Estimated by a model fitted to DFT

Calculations on F on O's site next to interstitial Co in α-Al2O3 (R-3c) with ML-predicted HSE06 hybrid DFT yield a binding energy (positive if they attract) (between neutral defects) of 2.2 eV.

Calculations on P on Si's site next to S on O's site in alpha-quartz SiO2 (P3221) with ML-estimated HSE06 hybrid DFT yield a binding energy (positive if they attract) (P_Si(+1) + S_O(0) → P_Si–S_O(+1)) of 0.24 eV.

With estimated HSE06 hybrid DFT, we obtain for Ge on C's site next to interstitial K in C (Fd-3m) a binding energy (positive if they attract) (Fermi level at the valence band's top) of -0.18 eV.

Calculations on a Ge atom occupying an Al lattice site complexed with a P atom occupying a N lattice site (GeAl–PN) in wurtzite AlN with ML-predicted HSE06 hybrid DFT yield a binding energy (positive if they attract) (between neutral defects) of 0.91 eV.